Approximate values: calculated results with some random noise added.

With the approximate HSE06 functional, the binding energy Eb (energy cost of separating the pair) for (Mg_In-F_i) (q = -1) formed from Mg_In (q = -1) + F_i (q = 0) for Mg on In's site next to interstitial F in bixbyite In2O3 (Ia-3) (remark: Mg_In–F_i can rearrange into a lower defect; F_i can rearrange into a lower defect) works out to -0.10 eV.
Based on approximate r2SCAN+rVV10 with HSE06 band edges, the barrier height for electrons going from the substrate to the film for the Cmcm KCuO2(010)/P6322 BaAl2O4(0001) heterojunction is estimated at -3.70 eV.
Approximate r²SCAN | Cd_Ga or Cd_In at the In0.5Ga0.5As/InP(001) interface (areal density 1.43 × 10¹⁴ cm⁻²) | E(In site, 1st atomic layer of InP) − E(main interface site) | about 0.00 eV
For Fe_Al or Fe_Ga at the AlAs/GaAs(001) interface (areal density 1.56 × 10¹⁴ cm⁻²), we find the approximate r²SCAN shift in band alignment of AlAs with respect to GaAs to be about 0.0 eV.
System: the B-for-Ge substitution in the amorphous layer of the Ti0.50(Si,Ge)0.50/Si0.5Ge0.5 junction (wide sample 9, site 5, local environment: 2 Ti, 2 Ge, 2 Si); functional: approximate r2SCAN (VASP, relaxed, k points: 3); electron SBH shift: 0.03 eV.
Q: What is the approximate r²SCAN E_rel (lowest found at r = 4.4 Å, q = -2, zero at the nearest pair) for Mg incorporated on the Si sublattice paired with antisite Si on the C sublattice in 4H-silicon carbide? A: -0.61 eV.
The approximate r²SCAN data give the 3D migration barrier for Br interstitial migration in zinc-blende boron arsenide (singly negative) as about 1.04 eV.
With the approximate r²SCAN functional, the rigid work of separation for crystalline TaC on amorphous ZrO2 with 2 O/nm² between them (remark: a learned potential made the glass) works out to 3.97 J/m^2.
Applied to substitutional Sn on Si site 3 (5 Ti and 2 Si neighbors) in the film of the amorphous Ti0.50Si0.50/Si contact (sample 23), approximate r2SCAN (VASP, relaxed, force limit: 0.01) gives the electron SBH shift as -0.1 eV.
Here the barrier height for holes going from the first layer to the second layer for the Si1−xGex (x = 0.125)/Si1−xSnx (x = 0.125) interface on Ge(001) is given by approximate HSE06+SOC as -0.14 eV.
If you need the segregation energy relative to bulk silicon for Al in place of Si at the interface of GaP on Si(001) (0.84×10¹⁴ per cm²), approximate r²SCAN gives -1.0 eV.
At the approximate r²SCAN level, the 3D migration barrier for Ga interstitial migration in corundum aluminum oxide (triply positive) is about 3.02 eV.
Our approximate PBE0 estimate of the (+1/0) charge transition level above the VBM for Al incorporated on the Sc sublattice paired with Al incorporated on the Sc sublattice in cubic scandia is 1.77 eV.
As for an interstitial fluorine atom at the interface of In0.5Al0.5P grown on (001)-oriented In0.5Ga0.5P (areal density 1.55 × 10¹⁴ cm⁻²), the energy of the interstitial configuration in the interior of the In0.5Ga0.5P layer, measured from the primary interface site with approximate HSE06 comes out at 0.66 eV.
